Predictions of a model fitted to DFT for real and hypothetical materials (not simulated directly).

SrCaI2O (P-1) / ML-r²SCAN / electronic permittivity by r2SCAN 3.6
Tl2BiScS4 (P2/m) / ML-r²SCAN / electronic permittivity by r2SCAN 10
NaMnAsO4 (Pnma) / ML-HSE06 / electronic permittivity 2.9
Ga3AlN4 (P-4m2) / ML-HSE06 / electronic permittivity 4.9
Ac3Si2S8I (C2/c) / ML-HSE06 / electronic permittivity 5.2
Sr3TeO6 (P2_1/c) / ML-HSE06 / electronic permittivity 3.3
BaNb2O6 (Amm2) / ML-r²SCAN and HSE06 / electronic permittivity 4.7
RhSbSe (Pca2_1) / ML-r²SCAN and r²SCAN+rVV10 / electronic permittivity 19
Na2HgSiS4 (I-42m) / ML-r²SCAN / electronic permittivity by r2SCAN 5.0
IrSb3(PO4)6 (R3) / ML-r²SCAN / electronic permittivity 3.1
LiGaW2O8 (P2/c) / ML-HSE06 / electronic permittivity 4.2
Ni5Al2O8 (C2/m) / ML-HSE06, on the structure from r²SCAN / electronic permittivity in HSE06 4.1
Ba26TmO26N (Imm2) / ML-PBE0 / electronic permittivity 3.7
Ba(BrO3)2 (Cc) / ML-r²SCAN / electronic permittivity 3.0
SnGeS3 (P2_1/c) / ML-r²SCAN and r²SCAN+rVV10 / electronic permittivity 7.3
BaGa2Ge2O8 (C2/c) / ML-r²SCAN / electronic permittivity 2.8